These calculated values have been blurred a little, so none is exact

According to approximate HSE06, the S-on-P substitution and a single S atom replacing P side by side in zinc-blende GaP [F-43m] has a binding energy (positive if they attract) (S_P(+1) + S_P(+1) → S_P–S_P(+2)) of -0.8 eV.